Properties predicted by machine learning for materials that may not exist (not first-principles results):

Crystal & Symmetry & Case & Functional & Remark & Result \\
\hline
YAu & Cmcm & (110) surface & ML-DFT (r2SCAN) & - & E$_{surf}$ 1.22 J m-2 \\
In$_{0.75}$Al$_{0.25}$P/Al$_{0.6875}$Ga$_{0.3125}$As heterojunction (substrate: In$_{0.125}$Ga$_{0.875}$P(001)) & - & - & ML-HSE06 + SOC & this method failed a lab check & valence band discontinuity ΔE$_{v}$ (positive if higher in the first layer) -0.16 eV \\
rhombohedral Pd$_{2}$Sb$_{4}$Y & R-3m, rhombohedral & - & ML-DFT (r2SCAN) & - & formation enthalpy -0.56 eV/atom \\
cubic IrSi & Pm-3m, cubic & (100) face & ML-DFT (r2SCAN) & - & E$_{surf}$ 0.63 J m-2 \\
TaSn2 on Si(001), with segregated B & - & - & ML-r2SCAN with HSE06 band edges & this method failed a lab check & Schottky barrier to the conduction band 0.59 eV \\
orthorhombic BeCaMgP$_{2}$ & Cmc2$_{1}$, orthorhombic & - & ML-r2SCAN+rVV10 & - & direction-averaged phonon thermal conductivity of the isotopically pure crystal at 300 K from the Boltzmann transport equation with r2SCAN 6.3 W/(m K) \\
amorphous 30.1Nb$_{2}$O$_{5}$–24.4Ta$_{2}$O$_{5}$–37.4TiO$_{2}$–8.1Ga$_{2}$O$_{3}$ (mol%) & - & - & ML-r2SCAN with HSE06's shift & a learned potential made the glass; this method failed a lab check & predicted E$_{Tauc}$ 4.24 eV \\
orthorhombic CuGa$_{4}$PtY$_{2}$ & Amm2, orthorhombic & - & ML-DFT (r2SCAN) & - & Drude plasma energy ħΩ_p 3.47 eV \\